calcium oxide CaO₂ (space group Pna2₁), (100)-oriented surface, from the bulk band edges | ML-HSE | ionization potential 5.49 eV
HfSiS/1L-WSSe (S side down) | ML-r²SCAN+rVV10 with HSE06 band edges (remark: this method failed a lab check) | electron barrier 0.79 eV
Y2Cd6S9 (space group P-31m) | ML-r²SCAN | energy of formation -1.21 eV per atom
titanium(0001)/Ca₃BiN(110), coincidence cell 2 | ML-r²SCAN+rVV10 with HSE06 band edges (remark: this method failed a lab check) | electron barrier 0.41 eV
K2SrFe2PbF12 (space group C2/c) | ML-r²SCAN+U | mean electron mass 42 electron masses
interface between TaIr and AlGaSb₂(110) | ML-r²SCAN | interface energy 0.87 J/m²
MgGa2GeP4 (space group I-42m), temperature: 300 | ML-r²SCAN+rVV10 | mean lattice thermal conductivity with one isotope of each element at 300 K by the Boltzmann equation in r2SCAN 36 W/(m K)
cadmium(101̄0)/1L-PtTe₂ | ML-r²SCAN+rVV10 | unrelaxed work of separation 0.52 J/m²
tantalum pentoxide (111)–nickel(001) interface | ML-r²SCAN+rVV10 (remark: this method failed a lab check) | work of separation 1.49 J/m²
barium stannate/La₀.₅Bi₀.₅InO₃ heterojunction grown on LaScO₃(001) | an ML model of a dielectric-dependent hybrid + SOC (remark: this method failed a lab check) | electron barrier from the first layer into the second 1.97 eV
amorphous Hf76Cr24 oxide | ML-r²SCAN (remark: a learned potential made the glass) | static dielectric constant 18.0
AlZnAsSe (space group Cc) | ML-HSE | estimated band gap 2.45 eV